{"formula": "interface between LaIr5 and CdTe (110)", "xc": "ML-r2SCAN meta-GGA", "interfacial energy [J/m2]": -0.35}
{"formula": "interface between Cr3Ga and Si (110), with segregated Ag", "xc": "ML-r2SCAN meta-GGA", "interfacial energy [J/m2]": 1.14}
{"formula": "TiTe on Si(001), with segregated Ca", "xc": "ML-r2SCAN meta-GGA", "interfacial energy [J/m2]": 0.57}
{"formula": "interface between HfSn and 6H-SiC (000-1)", "xc": "ML-r2SCAN meta-GGA", "interfacial energy [J/m2]": 1.32}
{"formula": "interface between BePd and In2AsP (001)", "xc": "ML-r2SCAN meta-GGA", "interfacial energy [J/m2]": 0.76}
{"formula": "interface between Cu2As and ZnSe (001)", "xc": "ML-r2SCAN meta-GGA", "interfacial energy [J/m2]": 0.56}
{"formula": "interface between IrGa and β-Ga2O3 (001)", "xc": "ML-r2SCAN meta-GGA", "interfacial energy [J/m2]": 1.05}
{"formula": "interface between ScIr2 and Ga2AsSb (110)", "xc": "ML-r2SCAN meta-GGA", "interfacial energy [J/m2]": 0.35}
{"formula": "interface between Mo8P5 and β-Ga2O3 (-201)", "xc": "ML-r2SCAN meta-GGA", "interfacial energy [J/m2]": 1.24}
{"formula": "interface between Mg3La and 4H-SiC (0001)", "xc": "ML-r2SCAN meta-GGA", "interfacial energy [J/m2]": 1.13}
{"formula": "MgIr2 on Si(111), with segregated F", "xc": "ML-r2SCAN meta-GGA", "interfacial energy [J/m2]": -1.54}
{"formula": "AuGa2 on CdTe(001)", "xc": "ML-r2SCAN meta-GGA", "interfacial energy [J/m2]": 0.53}
{"formula": "interface between Nb4N5 and Ga2AsSb (001)", "xc": "ML-r2SCAN meta-GGA", "interfacial energy [J/m2]": 1.52}
{"formula": "interface between Hf2Au and CdTe (001)", "xc": "ML-r2SCAN meta-GGA", "interfacial energy [J/m2]": 0.46}
{"formula": "YGa6 on O-terminated diamond(111)", "xc": "ML-r2SCAN meta-GGA", "interfacial energy [J/m2]": -5.03}
{"formula": "Mo5Si3 on InGaP2(001)", "xc": "ML-r2SCAN meta-GGA", "interfacial energy [J/m2]": 1.12}
{"formula": "TiCu2Al on ZnSe(110)", "xc": "ML-r2SCAN meta-GGA", "interfacial energy [J/m2]": 0.77}
{"formula": "TiCr2 on β-Ga2O3(100)", "xc": "ML-r2SCAN meta-GGA", "interfacial energy [J/m2]": -2.14}
{"formula": "interface between TaGe2 and BP (001)", "xc": "ML-r2SCAN meta-GGA", "interfacial energy [J/m2]": 1.62}
{"formula": "interface between WIr and CdS (000-1)", "xc": "ML-r2SCAN meta-GGA", "interfacial energy [J/m2]": 1.24}
{"formula": "interface between Fe and InAlP2 (001)", "xc": "ML-r2SCAN meta-GGA", "interfacial energy [J/m2]": 2.96}
{"formula": "interface between InP3 and BP (001)", "xc": "ML-r2SCAN meta-GGA", "interfacial energy [J/m2]": 1.10}
{"formula": "W2B on N-terminated diamond(110)", "xc": "ML-r2SCAN meta-GGA", "interfacial energy [J/m2]": 5.07}
{"formula": "interface between MgAg and In2AsP (110)", "xc": "ML-r2SCAN meta-GGA", "interfacial energy [J/m2]": 0.27}
{"formula": "MgEr on N-terminated diamond(001)", "xc": "ML-r2SCAN meta-GGA", "interfacial energy [J/m2]": 0.56}
{"formula": "interface between WGe2 and AlN (10-10)", "xc": "ML-r2SCAN meta-GGA", "interfacial energy [J/m2]": 2.42}
{"formula": "interface between AuSn and F-terminated diamond (001)", "xc": "ML-r2SCAN meta-GGA", "interfacial energy [J/m2]": -3.39}
{"formula": "interface between NiAs and 6H-SiC (0001)", "xc": "ML-r2SCAN meta-GGA", "interfacial energy [J/m2]": 1.51}
{"formula": "interface between VRh and GaP (110)", "xc": "ML-r2SCAN meta-GGA", "interfacial energy [J/m2]": 0.27}
{"formula": "interface between VCoSi and SiGe (110)", "xc": "ML-r2SCAN meta-GGA", "interfacial energy [J/m2]": 1.65}
{"formula": "interface between Hf5Si3 and Si (001), with segregated La", "xc": "ML-r2SCAN meta-GGA", "interfacial energy [J/m2]": 0.69}
{"formula": "MoB on Si(001), with segregated As", "xc": "ML-r2SCAN meta-GGA", "interfacial energy [J/m2]": 1.60}